Rough figures, taken from calculations and perturbed at random.

The short answer is that the approximate r²SCAN segregation energy (from the interior of In0.25Ga0.75As) for zinc sitting on gallium or indium sites where the In0.25Ga0.75As layer meets the underlying GaAs(001) (1.56×10¹⁴ per cm²) is about 0.1 eV.
Approximate HSE06 predicts the segregation energy (from the interior of In0.25Ga0.75As) for carbon substituted for arsenic at the interface of In0.25Ga0.75As grown on GaAs(001) (1.56×10¹⁴ per cm²) to be 0.05 eV.
The segregation energy (from the interior of Si0.5Ge0.5) obtained with approximate r²SCAN for In substituting for Ge or Si at the interface between Si0.5Ge0.5 and the Ge(001) substrate (0.78×10¹⁴ per cm²) (remark: the alloy is an ordered stand-in) is -0.15 eV.
Approximate HSE06 predicts the segregation energy (from the interior of Ge) for substitutional C on the Ge site at the GaAs/Ge(001) interface (1.55×10¹⁴ per cm²) to be about -0.33 eV.
For the segregation energy (from the interior of InP) of Ge in place of Ga or In at the interface of In0.5Ga0.5As on InP(001) (1.43×10¹⁴ per cm²), approximate r²SCAN yields -0.11 eV.
This section concerns Tl_Ge or Tl_Si at the Ge/Si(001) interface (0.84×10¹⁴ per cm²), whose segregation energy (from the interior of Si) in approximate r²SCAN is about -0.38 eV.
For Te_Ge or Te_Si at the Ge/Si(110) interface (0.8×10¹⁴ per cm²), we find the approximate r²SCAN segregation energy (from the interior of Ge) to be 0.1 eV.
Approximate r²SCAN | the Al0.25Ga0.75N/GaN(0001) heterojunction with an interfacial Cu interstitial (2.85×10¹⁴ per cm²) | segregation energy (from the interior of GaN) | about -0.04 eV
The segregation energy (from the interior of GaAs) obtained with approximate r²SCAN for oxygen substituted for arsenic at the interface of In0.25Ga0.75As grown on GaAs(001) (0.78×10¹⁴ per cm²) is -0.47 eV.
Estimated segregation energy (from the interior of Al0.25Ga0.75As) for scandium sitting on aluminum or gallium sites where the Al0.25Ga0.75As layer meets the underlying GaAs(001) (1.56×10¹⁴ per cm²) (approximate HSE06): about 0.0 eV.
Based on approximate r²SCAN, the segregation energy (from the interior of Ge) for substitutional P on the Ge site at the GaAs/Ge(110) interface (1.46×10¹⁴ per cm²) is estimated at -0.16 eV.
Checked the approximate r²SCAN segregation energy (from the interior of GaAs) for oxygen substituted for arsenic at the interface of Al0.25Ga0.75As grown on GaAs(001) (1.56×10¹⁴ per cm²) and got -0.54 eV.
Evaluating the segregation energy (from the interior of GaSb) for zinc substituted for gallium at the interface of InAs grown on GaSb(001) (1.33×10¹⁴ per cm²) with approximate r²SCAN gives -0.1 eV.
The approximate r²SCAN functional places the segregation energy (from the interior of Ge) for O_i at the Ge/Si(110) heterointerface (1.59×10¹⁴ per cm²) at about -1.5 eV.
For Cu_i at the Ge/Si(110) heterointerface (1.59×10¹⁴ per cm²) (remark: another sort of site lies lower), approximate r²SCAN gives the segregation energy (from the interior of Si) as 0.04 eV.
